Properties predicted by machine learning for real and hypothetical materials (not simulated directly)

Task: estimate the ML-r2SCAN and r2SCAN+rVV10 result for the lithium magnesium aluminum sulfide LiMg2AlS4 (P-1).
Answer: ε_inf 3.9

Task: estimate the ML-r2SCAN result for Cd2AsCl (Cm).
Answer: ε_inf 6.3

Q: What does ML-HSE06 give for Zn2NBr (Pnma)?
A: The ε_inf is 4.7.

Task: estimate the ML-HSE06 result for Cs2Cu3B3Se6S4 (Fddd).
Answer: ε_inf 4.7

Task: estimate the ML-r2SCAN result for Sr2B10O17 (P-1).
Answer: ε_inf 2.6

Q: What does ML-HSE06 give for NaSrNb2O6F (Immm)?
A: The ε_inf is 3.7.

Task: estimate the ML-r2SCAN result for the barium neodymium terbium oxide Ba2NdTbO6 (C2/m).
Answer: ε_inf 4.2

Task: estimate the ML-HSE06 result for the gold vanadium tantalum telluride Au2VTaTe4 (P-42m).
Answer: ε_inf 10

Q: What does ML-r2SCAN give for Li7Sr4CuSi4O16 (P2)?
A: The ε_inf is 3.0.

Task: estimate the ML-r2SCAN result for CsTiBO4 (P63mc).
Answer: r2SCAN-calculated ε_inf 3.1

Q: What does ML-r2SCAN give for YHoSe3 (Pnma)?
A: The r2SCAN-calculated ε_inf is 7.9.

Q: What does ML-HSE06 give for Mg4As2O (I4/mmm)?
A: The ε_inf is 7.8.

Task: estimate the ML-r2SCAN result for Ba8Hf3Ge5O24 (Pm-3m).
Answer: ε_inf 4.3

Q: What does ML-r2SCAN give for AgInP2O7 (R3m)?
A: The ε_inf is 2.8.

Q: What does ML-r2SCAN give for Cs7NaP8N16 (I4/mmm)?
A: The ε_inf is 3.6.

Q: What does ML-HSE06 give for InSb3O9 (P-1)?
A: The ε_inf is 3.9.

Task: estimate the ML-HSE06 result for the radium magnesium oxide RaMg2O3 (Immm).
Answer: ε_inf 3.5

Q: What does ML-HSE06 give for ZnInAsSe (R3m)?
A: The ε_inf is 8.

Task: estimate the ML-r2SCANh result for ZnAlGeN3 (Cmmm).
Answer: ε_inf 4.8

Q: What does ML-HSE06 give for La2Sc4Al3Ga3O18 (I4)?
A: The ε_inf is 3.9.

Q: What does ML-r2SCAN and r2SCAN+rVV10 give for Mg2Ga2Te2S3 (P-3m1)?
A: The ε_inf is 6.5.

Task: estimate the ML-HSE06, on the structure from r2SCAN+U result for TlCu3O2 (P-3m1).
Answer: ε_inf 5.8

Task: estimate the ML-HSE06 result for Mg4CdS5 (I4/m).
Answer: ε_inf 5.4

Task: estimate the ML-r2SCAN+U and HSE06 result for AgFe3(SO4)2(OH)6 (R-3m).
Answer: ε_inf 3.3